# Neural-network predictions for real and hypothetical materials

With ML-r2SCAN, we obtain for the magnesium beryllium platinum oxide MgBePtO4 (Pnma, no. 62) an ε_inf of 4.94.